Surrogate-model predictions

Calculations on the CuSe₂(010)/CuTe(001) interface with ML-predicted r2SCAN+rVV10 yield an interfacial work of separation of 0.29 J/m².